Estimates from a network trained on simulations for possibly hypothetical materials (not simulated directly):

ML-r²SCAN+rVV10 with HSE06 band edges run on MgO(100) [Fm-3m] on CaSnO3(01-12) [R-3] finished: valence offset (film less substrate) = 0.5 eV
ML-r²SCAN+rVV10 with HSE06 band edges run on C2/c Y2GeO5(20-1) on Fm-3m Li2S(110) finished: valence offset (film less substrate) = -1.7 eV
ML-r²SCAN+rVV10 with HSE06 band edges run on InGaN2(010) [Pmc2_1] [wurtzite (10-10)] on NaLuS2(10-14) [R-3m] finished: valence offset (film less substrate) = 0.3 eV
ML-r²SCAN+rVV10 with HSE06 band edges run on R-3m Ca2PI(10-11) on Fm-3m K2O(111) finished: valence offset (film less substrate) = -0.3 eV
ML-r²SCAN+rVV10 with HSE06 band edges run on P4mm BaTiO3(110) on I4/mmm KrF2(211) finished: valence offset (film less substrate) = 1.5 eV
ML-r²SCAN+rVV10 with HSE06 band edges run on Pm-3m CsPbCl3(100) on Cmcm Al2TiO5(011) finished: valence offset (film less substrate) = 2.6 eV
ML-r²SCAN+rVV10 with HSE06 band edges run on I-42d AgAlS2(101) on F-43m SiC(100) finished: valence offset (film less substrate) = -0.1 eV
ML-r²SCAN+rVV10 with HSE06 band edges run on Ge3N4(10-10) [P31c] on Nd2S3(101) [Pnma], lattice match 2 (remark: 4f levels left out) finished: valence offset (film less substrate) = -0.6 eV
ML-r²SCAN+rVV10 with HSE06 band edges run on LiBr(110) [Fm-3m] on CoCr2O4(110) [Fd-3m] finished: valence offset (film less substrate) = -0.9 eV
ML-r²SCAN+rVV10 with HSE06 band edges run on Ca3WO6(010) [P2_1/c] on MoSe2(0001) [P6_3/mmc], lattice match 2 finished: valence offset (film less substrate) = -2.1 eV
ML-r²SCAN+rVV10 with HSE06 band edges run on Pnma BaCu2Se2(001) on Immm Rb2PtS2(001), fit 2 finished: valence offset (film less substrate) = 0.1 eV
ML-r²SCAN+rVV10 with HSE06 band edges run on R-3m CuGaO2(01-12) on R-3m TlErS2(0001) (remark: 4f levels left out) finished: valence offset (film less substrate) = -1.5 eV
ML-r²SCAN+rVV10 with HSE06 band edges run on Fm-3m K2SnCl6(111) on F-43m InP(111)A, fit 3 finished: valence offset (film less substrate) = -3.0 eV
ML-r²SCAN+rVV10 with HSE06 band edges run on BaCl2(100) [Pnma] on AcOBr(001) [P4/nmm] finished: valence offset (film less substrate) = -0.9 eV
ML-r²SCAN+rVV10 with HSE06 band edges run on Pm-3m CsCl(100) on Pm-3m BaSnO3(100) finished: valence offset (film less substrate) = -0.8 eV
ML-r²SCAN+rVV10 with HSE06 band edges run on I-4 Cu2ZnGeTe4(001) on Fm-3m NaH(100) finished: valence offset (film less substrate) = 1.6 eV
ML-r²SCAN+rVV10 with HSE06 band edges run on MoS2(0001) [P6_3/mmc] on InN(0001)A [P6_3mc] finished: valence offset (film less substrate) = 0.6 eV
ML-r²SCAN+rVV10 with HSE06 band edges run on HfSe3(001) [P2_1/m] on La2Zr2O7(110) [Fd-3m] finished: valence offset (film less substrate) = 0.8 eV
ML-r²SCAN+rVV10 with HSE06 band edges run on Xe(100) [Fm-3m] on AlInP2(100) [P-4m2] [zincblende (110)] finished: valence offset (film less substrate) = -2.6 eV
ML-r²SCAN+rVV10 with HSE06 band edges run on P63mc BeO(10-10) on Pnma CaTiO3(100) finished: valence offset (film less substrate) = 0.3 eV
ML-r²SCAN+rVV10 with HSE06 band edges run on BaTiO3(100) [P4mm] on RbLaS2(10-14) [R-3m] finished: valence offset (film less substrate) = -1.5 eV
ML-r²SCAN+rVV10 with HSE06 band edges run on HfO2(110) [Fm-3m] on ScAuSn(110) [F-43m] finished: valence offset (film less substrate) = -4.4 eV
ML-r²SCAN+rVV10 with HSE06 band edges run on SnO2(101) [P4_2/mnm] on B(10-11) [R-3m] finished: valence offset (film less substrate) = -3.0 eV
ML-r²SCAN+rVV10 with HSE06 band edges run on GaP(110) [F-43m] on ZnRh2O4(110) [Fd-3m] finished: valence offset (film less substrate) = 0.7 eV
ML-r²SCAN+rVV10 with HSE06 band edges run on GaP(110) [F-43m] on LaGaO3(110) [Pnma] finished: valence offset (film less substrate) = 3.2 eV
ML-r²SCAN+rVV10 with HSE06 band edges run on P63mc ZnS(0001)A [4H polytype] on Fdd2 Sr3P4(010) finished: valence offset (film less substrate) = -1.5 eV
ML-r²SCAN+rVV10 with HSE06 band edges run on P63/mmc MoSe2(0001) on Fm-3m GeTe(100) finished: valence offset (film less substrate) = -0.9 eV
ML-r²SCAN+rVV10 with HSE06 band edges run on Fe2O3(0001) [R-3c] on As2Te3(001) [C2/m] finished: valence offset (film less substrate) = -1.4 eV
ML-r²SCAN+rVV10 with HSE06 band edges run on LaNbO4(010) [C2/c] on Ca4P2O(001) [I4/mmm] finished: valence offset (film less substrate) = -3.7 eV
ML-r²SCAN+rVV10 with HSE06 band edges run on P-3m1 SrZn2P2(0001) on Ia-3 In2O3(110) finished: valence offset (film less substrate) = 2.5 eV
ML-r²SCAN+rVV10 with HSE06 band edges run on Cm AlGa3N4(010) [wurtzite (11-20)] on P3221 SiO2(10-11), fit 2 finished: valence offset (film less substrate) = 2.2 eV
ML-r²SCAN+rVV10 with HSE06 band edges run on Fm-3m SrS(100) on P-3m1 La2O3(0001) finished: valence offset (film less substrate) = 1.0 eV